# Output of a DFT surrogate for known or invented materials (not simulated directly)

Q: What does ML-r2SCAN+rVV10 give for BeAgF7 in R3?
A: The hole effective mass is 8 m₀.